Surrogate-model predictions

Task: estimate the ML-predicted r2SCAN+rVV10 result for the Mg(0001)/LiTaO$_3$(11$\bar{2}$0) interface (remark: this method failed a lab check: a work of adhesion's change between two substrates).
Answer: separation work 1.14 J m⁻²

Task: estimate the ML-predicted r2SCAN+rVV10 result for a MoSi$_2$(001)/LaMg$_3$(100) junction.
Answer: ideal work of separation (W$_{sep}$) 2.61 J m⁻²